Surrogate-model predictions

orthorhombic Y$_4$C$_5$ (010)/hexagonal Li$_3$As (0001) interface
functional: estimated r2SCAN+rVV10
remark: this method failed a lab check: work of separation
work of interfacial separation: 1.6 J m⁻²

CuAu (101) bonded to HfGeO$_4$ (112) (scheelite type)
functional: estimated r2SCAN+rVV10
remark: this method failed a lab check: a work of adhesion's change between two substrates
work of separation (WoS): 1.16 J m⁻²

cubic MgPd (111)/cubic Co$_2$MnGa (110) interface
functional: estimated r2SCAN+rVV10
work of interfacial separation: 2.98 J m⁻²

Fm-3m Ir2P(100) on Pm-3m YbHg(110)
functional: estimated r2SCAN+rVV10
work of interfacial separation: 3.59 J m⁻²

rhombohedral LiPb (10$\bar{1}$1)/rhombohedral ZnTiO$_3$ (10$\bar{1}$4) interface
functional: estimated r2SCAN+rVV10
remark: this method failed a lab check: work of separation
work of interfacial separation: 1.27 J m⁻²

cubic Ir$_3$Ge$_7$ (100)/tetragonal PrOCl (001) interface
functional: estimated r2SCAN+rVV10
remark: this method failed a lab check: work of separation
work of interfacial separation: 0.41 J m⁻²

tetragonal CoSn$_2$ (100)/tetragonal CuBSe$_2$ (101) interface
functional: estimated r2SCAN+rVV10
remark: this method failed a lab check: work of separation
work of interfacial separation: 1.2 J m⁻²

Ti (0001) bonded to TiSi$_2$ (001) (C54 structure)
functional: estimated r2SCAN+rVV10
remark: this method has passed no lab check, and failed one on pairs that react
work of separation (WoS): 4.15 J m⁻²

cubic LaMg$_2$ (100)/cubic AuZn (110) interface
functional: estimated r2SCAN+rVV10
work of interfacial separation: 2.46 J m⁻²

fcc Rh (110)/trigonal Tm$_2$O$_2$S (01$\bar{1}$1) interface
functional: estimated r2SCAN+rVV10
remark: this method failed a lab check: work of separation
work of interfacial separation: 2.01 J m⁻²

monoclinic TiS$_3$ (001)/monoclinic InTaO$_4$ (010) interface
functional: estimated r2SCAN+rVV10
work of interfacial separation: 0.35 J m⁻²

La(111) on TiO2(001) (anatase structure)
functional: estimated r2SCAN+rVV10
remark: this method failed a lab check: a work of adhesion's change between two substrates
work of separation (WoS): 2.14 J m⁻²

hexagonal WC (10$\bar{1}$1)/orthorhombic MoP$_2$ (010) interface
functional: estimated r2SCAN+rVV10
work of interfacial separation: 2.7 J m⁻²

P63/mmc Be(10-11) on R-3m NaInSe2(10-14)
functional: estimated r2SCAN+rVV10
remark: this method failed a lab check: work of separation
work of interfacial separation: 0.86 J m⁻²

P-421m BaTe3(100) on P-43m Cu3TaSe4(110)
functional: estimated r2SCAN+rVV10
work of interfacial separation: 0.79 J m⁻²

Immm CsS(011) on Ibam Ba2ZnAs2(010)
functional: estimated r2SCAN+rVV10
work of interfacial separation: 0.37 J m⁻²